Every entry in this file is a machine-learned estimate of what the listed functional would return, not a calculated or measured result. Some random noise has been added.

Note that the ML-HSE06 E_b (neutral pair from neutral constituents, positive means attraction) for the Cl–C complex (ClF–CF) in fluorite CaF2 is 0.2 eV.
Our ML-HSE06 estimate of the binding energy E$_{b}$ for neutral pair from neutral constituents (positive means attraction) for interstitial Ti next to interstitial Zn in 2H-MoS2 (P63/mmc) is 0.90 eV.
The ML-HSE06 functional places the binding energy Eb (neutral pair from neutral constituents, positive if bound) for Pt on Sr's site next to Se on O's site in tetragonal SrTiO3 (I4/mcm) at 1.84 eV.
The table lists the ML-HSE06 binding energy Eb for neutral pair from neutral constituents (positive = bound) for the Bi_S-Vac_S complex in 2H-tungsten disulfide (P6_3/mmc) as about 0.5 eV.
Q: What is the ML-HSE06 E_b for neutral pair from neutral constituents (positive = bound) for a vacancy of Ca next to O on F's site in CaF2 (Fm-3m)? A: about 0.4 eV.
The complex binding energy (> 0 is attractive) for neutral pair from neutral constituents for a pair made of iron at an interstitial site and an arsenic vacancy in zinc blende gallium arsenide (#216), according to ML-HSE06, is 2.37 eV.
Question: For Au on La's site next to Ga on Al's site in rhombohedral LaAlO3 (R-3c), what is the binding energy (positive means attraction) for neutral pair from neutral constituents in ML-HSE06? Answer: 0.30 eV.
ML-HSE06 predicts the association energy (isolated defects minus complex) for neutral defects for Bi on S's site next to interstitial Pt in 2H-MoS2 (P63/mmc) to be 1.23 eV.
The predicted association energy (neutral pair from neutral constituents, energy released on pairing) for a pair made of a Te atom occupying a C lattice site and a Ge atom occupying a Si lattice site in 3C-SiC (#216), using ML-HSE06, is 1.2 eV.
The ML-HSE06 complex binding energy (isolated defects minus complex) for neutral pair from neutral constituents for a defect pair of a Mn-for-Cu substitution and Mn in an interstitial position in cuprite (Cu2O) is 2.9 eV.
Within ML-HSE06, the binding energy of the complex (neutral defects, > 0 is attractive) for a defect pair of gold on the gallium site and bromine on the arsenic site in CuAu-I ordered InGaAs2 (#115, alloy in an ordered configuration) comes to 1.7 eV.
For a substitutional Ta impurity at the B site neighboring a Zr interstitial defect in zincblende boron monoarsenide, the ML-HSE06 complex binding energy for neutral defects (isolated defects minus complex) is 2.10 eV.
When the complex formed by N on the O site and C on the Si site in zircon-type ZrSiO4 is treated with ML-HSE06, the binding energy (positive if they attract) (between neutral defects) is 0.7 eV.
ML-HSE06 predicts the binding energy of the complex (> 0 is attractive) for neutral defects for the C_In-Se_P associate in zinc-blende indium phosphide (F-43m) to be about 0.6 eV.
